Machine-learning estimates, not calculations

Crystal & Symmetry & System & Method & Result \\
\hline
CuAu-type InGaAs2 & - & Ga_As-Re_In complex, an ordered alloy & estimated HSE06 & binding energy (positive if they attract) (Ga_As(-1) + Re_In(+1) → Ga_As–Re_In(0)) 1.54 eV \\
diamond & - & Mg_C-Sc_C complex & surrogate HSE06 & binding energy evaluated at the valence band's top 6.02 eV \\
β-Si3N4 & - & Al-on-Si substitution immediately neighbouring a single Zr atom replacing Si & ML-HSE06 & complex binding energy with E_F at mid-gap -0.03 eV \\
molybdenite (MoS2) & P63/mmc & interstitial K next to an extra Cu atom between lattice sites & ML-estimated HSE06 & charge-conserving binding energy for Cu_i(+1) + K_i(+1) → Cu_i–K_i(+2) -0.25 eV \\
InGaZnO4 & P2/m & substitutional Li on the In site and Ca on the Zn sublattice on neighbouring sites, an ordered alloy & ML-predicted HSE06 & binding energy (positive if they attract) (Ca_Zn(0) + Li_In(-2) → Ca_Zn–Li_In(-2)) 0.14 eV \\
α-quartz SiO2 & - & nearest-neighbor pair of a tin atom occupying a silicon site and tin substituting for silicon & ML-estimated HSE06 & binding energy, neutral complex from neutral partners -0.15 eV \\
B4 ZnO & - & first-neighbour pair formed by S at a site normally held by O and a single Ge atom replacing Zn & ML-estimated HSE06 & stabilization energy of the pair in Ge_Zn(+2) + S_O(0) → Ge_Zn–S_O(+2) -0.06 eV \\
monoclinic ZrO2 & - & Cl interstitial and an interstitial Ni atom side by side & surrogate HSE06 & complex binding energy, Cl_i(-1) + Ni_i(-1) → Cl_i–Ni_i(-2) 0.38 eV \\
beta-Ga2O3 & C2/m & Li in place of one Ga atom paired with Mo at a Ga site & surrogate HSE06 & pair binding energy for a Fermi level at the conduction band's bottom 0.11 eV \\
HfZrO4 & Pc & complex of Ba at a Hf site and an extra, interstitial O atom, an ordered alloy & estimated HSE06 & fixed-charge binding energy (q = -2) 0.82 eV \\
4H-SiC & P63mc & Cl-on-C substitution and O occupying one Si site side by side & ML-predicted HSE06 & neutral binding energy 4.38 eV \\
silicon & - & beryllium in place of one silicon atom paired with platinum in place of one silicon atom & ML-estimated HSE06 & binding energy of the pair in charge state 0 1.93 eV \\